Properties predicted by machine learning (not simulated directly).

[ML-r2SCAN+rVV10] melt-quenched amorphous Sb₁₈As₁₄Se₆₈ (remark: a learned potential made the glass): energy of formation ΔEf = -0.07 eV per atom
[ML-r2SCAN+rVV10] melt-quenched amorphous Bi₂₆Si₂₇Se₄₇ (remark: a learned potential made the glass): energy of formation ΔEf = -0.23 eV per atom
[ML-r2SCAN+rVV10] melt-quenched amorphous 39GeO₂-37TiO₂-24SiO₂ (mol%) (remark: a learned potential made the glass): energy of formation ΔEf = -2.57 eV per atom
[ML-r2SCAN+rVV10] melt-quenched amorphous Ta₇₃H₂₇ (mass density 2.238 g cm⁻³) (remark: a learned potential made the glass): energy of formation ΔEf = 0.11 eV per atom